Machine-learning estimates for materials that may not exist (not first-principles results):

## Te₂SO₇(010) covered by LuS(100)
ML-r2SCAN+rVV10 with HSE06 band edges results
remark: this method failed a lab check
Schottky barrier to the conduction band: 1.86 eV

## P42/mnm IrO2(110) on I4/mmm Ba4Sb2O(001)
ML-r2SCAN+rVV10 with HSE06 band edges results
remark: this method failed a lab check
Schottky barrier to the conduction band: 0.78 eV

## MgV₂O₆(001) covered by Ni₂Si(100)
ML-r2SCAN+rVV10 with HSE06 band edges results
remark: this method failed a lab check
Schottky barrier to the conduction band: 0.67 eV

## Pmmn Ag3Sn(021) on Fm-3m Na2Te(111)
ML-r2SCAN+rVV10 with HSE06 band edges results
remark: this method failed a lab check
Schottky barrier to the conduction band: 1.10 eV

## Pm-3m MgPd(100) on Fm-3m ZrO2(110)
ML-r2SCAN+rVV10 with HSE06 band edges results
remark: this method failed a lab check
Schottky barrier to the conduction band: 1.10 eV

## R-3m B13C2(0001) on R-3m CaCN2(01-12)
ML-r2SCAN+rVV10 with HSE06 band edges results
remark: this method failed a lab check
Schottky barrier to the conduction band: 2.11 eV

## Bi₂Se₃O₁₀(100) covered by IrO₂(100)
ML-r2SCAN+rVV10 with HSE06 band edges results
remark: this method failed a lab check
Schottky barrier to the conduction band: 2.20 eV

## InGaSb₂(100) [zincblende (110)] covered by CaAg(001), lattice match 3
ML-r2SCAN+rVV10 with HSE06 band edges results
remark: this method failed a lab check
Schottky barrier to the conduction band: 0.00 eV

## AlAs(100) covered by TiB₂(101̄1), lattice match 2
ML-r2SCAN+rVV10 with HSE06 band edges results
remark: this method failed a lab check
Schottky barrier to the conduction band: 1.07 eV

## BaGeO₃(001) covered by Bi₄Se₃(0001), lattice match 2
ML-r2SCAN+rVV10 with HSE06 band edges results
remark: this method failed a lab check
Schottky barrier to the conduction band: 2.71 eV

## cubic C(100) covered by VIr₃(111)
ML-r2SCAN+rVV10 with HSE06 band edges results
remark: this method failed a lab check
Schottky barrier to the conduction band: 4.35 eV

## ScVO₄(101) covered by tetragonal MoO₂(100)
ML-r2SCAN+rVV10 with HSE06 band edges results
remark: this method failed a lab check
Schottky barrier to the conduction band: 1.73 eV

## trigonal Si₃N₄(101̄0) covered by tetragonal MoO₂(100)
ML-r2SCAN+rVV10 with HSE06 band edges results
remark: this method failed a lab check
Schottky barrier to the conduction band: 4.70 eV

## hexagonal MoTe₂(0001) covered by MgPd(111)
ML-r2SCAN+rVV10 with HSE06 band edges results
remark: this method failed a lab check
Schottky barrier to the conduction band: 0.36 eV

## P6/mmm BaAg5(10-10) on I-4 Cu2ZnSnS4(100)
ML-r2SCAN+rVV10 with HSE06 band edges results
remark: this method failed a lab check
Schottky barrier to the conduction band: 0.47 eV

## Mg₃P₂(110) covered by AlTi₄N₃(0001)
ML-r2SCAN+rVV10 with HSE06 band edges results
remark: this method failed a lab check
Schottky barrier to the conduction band: 0.10 eV

## LiOH(001) covered by NbRh₃(100)
ML-r2SCAN+rVV10 with HSE06 band edges results
remark: this method failed a lab check
Schottky barrier to the conduction band: 1.14 eV

## NbO₂(101) covered by HfSiS(001)
ML-r2SCAN+rVV10 with HSE06 band edges results
remark: this method failed a lab check
Schottky barrier to the conduction band: 0.41 eV

## CuFeO₂(011̄2) covered by TaN(112̄0) [P6̄m2]
ML-r2SCAN+rVV10 with HSE06 band edges results
remark: this method failed a lab check
Schottky barrier to the conduction band: 0.83 eV

## Pm-3n Nb3Sn(110) on Fm-3m NaCl(100), fit 2
ML-r2SCAN+rVV10 with HSE06 band edges results
remark: this method failed a lab check
Schottky barrier to the conduction band: 1.45 eV

## I4/mcm Ta2Ni(211) on P42/nmc ZrO2(100)
ML-r2SCAN+rVV10 with HSE06 band edges results
remark: this method failed a lab check
Schottky barrier to the conduction band: 1.22 eV

## monoclinic HfO₂(111̄) covered by Ti₅Si₃(0001)
ML-r2SCAN+rVV10 with HSE06 band edges results
remark: this method failed a lab check
Schottky barrier to the conduction band: 1.09 eV

## P6/mmm TaB2(0001) on Cc Cu2GeSe3(010)
ML-r2SCAN+rVV10 with HSE06 band edges results
remark: this method failed a lab check
Schottky barrier to the conduction band: -0.19 eV

## Na₃OCl(100) covered by Zr₃O(0001)
ML-r2SCAN+rVV10 with HSE06 band edges results
remark: this method failed a lab check
Schottky barrier to the conduction band: -0.03 eV

## I4/mmm Y2BiO2(101) on P42/mnm SnO2(110)
ML-r2SCAN+rVV10 with HSE06 band edges results
remark: this method failed a lab check
Schottky barrier to the conduction band: -0.47 eV

## Fm-3m ZrN(100) on P42/nmc Zn3P2(001)
ML-r2SCAN+rVV10 with HSE06 band edges results
remark: this method failed a lab check
Schottky barrier to the conduction band: 0.76 eV

## SmSI(0001) covered by AuSn₄(010)
ML-r2SCAN+rVV10 with HSE06 band edges results
remark: this method failed a lab check; 4f levels left out
Schottky barrier to the conduction band: 0.67 eV

## Bi₂SiO₅(100) covered by SrTl(110)
ML-r2SCAN+rVV10 with HSE06 band edges results
remark: this method failed a lab check
Schottky barrier to the conduction band: 0.91 eV

## BaI₂(100) covered by Pd₄Se(001)
ML-r2SCAN+rVV10 with HSE06 band edges results
remark: this method failed a lab check
Schottky barrier to the conduction band: 1.86 eV

## SnO₂(100) covered by YAg(110)
ML-r2SCAN+rVV10 with HSE06 band edges results
remark: this method failed a lab check
Schottky barrier to the conduction band: -0.63 eV

## SiGe(110) covered by LaPd₃(100)
ML-r2SCAN+rVV10 with HSE06 band edges results
remark: this method failed a lab check
Schottky barrier to the conduction band: 0.89 eV

## GdTaO₄(001) covered by TiSi₂(001) [Fddd]
ML-r2SCAN+rVV10 with HSE06 band edges results
remark: this method failed a lab check; 4f levels left out
Schottky barrier to the conduction band: 1.18 eV